Machine-learning estimates, not calculations

| formula | functional | remark | work of separation [J/m²] |
|---|---|---|---|
| cubic CaSe (100) with a monoclinic Ni3Sn4 (001) overlayer | ML-r2SCAN+rVV10 | this method failed a lab check: work of separation | 0.68 |